Properties predicted by machine learning for known or invented materials:

nickel-niobium-silicon metallic glass (57 at.% Ni, 26 at.% Nb and 17 at.% Si)
functional: ML-r²SCAN
remark: a learned potential made the glass; the modulus is about 15% above a fully relaxed glass's
elastic modulus: 154 GPa

amorphous zinc-selenium (29 at.% Zn and 71 at.% Se)
functional: ML-r2SCAN+rVV10
remark: a learned potential made the glass
elastic modulus: 23.9 GPa